{"formula": "amorphous Hf46La42Ca12 oxide", "xc": "ML-r2SCAN+rVV10", "remark": "a learned potential made the glass", "volumetric mass density [g/cm³]": 7.28}
{"formula": "Lu2AuBe", "sg": "No. 225", "xc": "ML-DFT-r2SCAN", "predicted bandgap energy [eV]": 0.00}
{"formula": "amorphous S-Sc (29 at.% Sc, balance S)", "xc": "ML-r2SCAN+rVV10", "remark": "a learned potential made the glass", "formation energy relative to the pure elements [eV per atom]": -1.42}
{"formula": "Mg3RuO5(001)", "sg": "No. 63", "xc": "ML-r2SCAN+rVV10", "valence band maximum below the vacuum level [eV]": 4.54}
{"formula": "B3C2N5", "sg": "No. 156", "case": "point defect V_{N}", "xc": "ML-DD-RSH-CAM", "remark": "further charges may be stable", "(0/-1) CTL above the VBM [eV]": 2.55}
{"formula": "VNi3 (112) on rhombohedral MoS2 (0001)", "xc": "ML-r2SCAN+rVV10 with HSE06 band edges", "remark": "this method failed a lab check", "n-type Schottky barrier height [eV]": 0.60}
{"formula": "amorphous As-Te-Ti (31 at.% Te and 20 at.% Ti, balance As)", "xc": "ML-r2SCAN+rVV10", "remark": "a learned potential made the glass", "volumetric mass density [g/cm³]": 5.11}
{"formula": "LuSbO4", "sg": "Pbcn", "case": "at 300 K", "xc": "ML-DFT-r2SCAN", "κ_L (isotopically pure) [W/(m K)]": 7.4}
{"formula": "Sr4YbCd3Pd14", "sg": "No. 194", "xc": "ML-DFT-r2SCAN", "B_0 [GPa]": 97}
{"formula": "Zn2InPSe2", "sg": "No. 14", "xc": "ML-r2SCAN+rVV10", "formation energy per atom [eV per atom]": -0.63}
{"formula": "interface of Ga0.4375Al0.5625P with AlSb0.25As0.75 (substrate: AlAs0.875Sb0.125(001))", "xc": "ML-HSE06 + SOC", "remark": "this method failed a lab check", "CBO (AlAs0.75Sb0.25 − Al0.5625Ga0.4375P) [eV]": 0.34}
{"formula": "CuAu(101) on LaPO4(010) (monazite structure)", "xc": "ML-r2SCAN+rVV10 with HSE06 band edges", "n-type Schottky barrier height [eV]": 3.97}
{"formula": "MgZn2S3(021)", "sg": "No. 36", "case": "from the bulk band edges", "xc": "ML-DFT-HSE06", "valence band maximum below the vacuum level [eV]": 7.03}
{"formula": "CaCo6Au6", "sg": "Immm", "xc": "ML-DFT-r2SCAN", "plasma frequency ω_p [eV]": 4.21}
{"formula": "ZnCoTiO4", "sg": "P4122", "xc": "ML-r2SCAN+U", "shear modulus [GPa]": 66}
{"formula": "Ti5C4H(0001)", "sg": "No. 156", "xc": "ML-DFT-r2SCAN", "workfunction [eV]": 4.02}